Values estimated by a neural network for materials that may not exist

Cs2P2Sn (Ibam); ML-r²SCAN+rVV10; hole mass: 1.18 m₀
Ba3MnNp2O9 (P-3m1); ML-r²SCAN+U; hole mass: 5.5 m₀
Cs6F8Sr (Fm-3m); ML-DFT-r2SCAN; hole mass: 3.9 m₀
C2H3KS3 (P2_1/c); ML-r²SCAN+rVV10; hole mass: 5.5 m₀